1. AuIn2 (111)/ML PtSe2 contact: ML-r2SCAN+rVV10 unrelaxed work of separation 0.6 J/m²
2. NiSi2 (111)/ML TiS3 contact: ML-r2SCAN+rVV10 unrelaxed work of separation 0.6 J/m²
3. AlAs0.5625P0.4375/In0.5Al0.25Ga0.25P on InP(001): ML-HSE06 with spin–orbit coupling (remark: this method failed a lab check) electron barrier from the first layer into the second 0.3 eV
4. EuSi2/Si (111) Schottky contact, with B segregation: ML-r2SCAN meta-GGA interface energy 0.8 J/m²
5. ZnAu3Mn (No. 152): ML-r2SCAN meta-GGA plasma frequency 5.1 eV
6. CTe2O6 (No. 14), O vacancy, growth conditions most conducive to defect formation: ML-r2SCAN with HSE06 band edges (remark: further charges may be stable) formation energy with Fermi level in mid gap 1.5 eV
7. Pa-3 ZnSe2(100) on I4/mmm In(001): ML-r2SCAN+rVV10 (remark: this method failed a lab check) work of separation 0.8 J/m²
8. MnP2F4 (C2/m): ML-r2SCAN+U+rVV10 energy of formation -2.1 eV/atom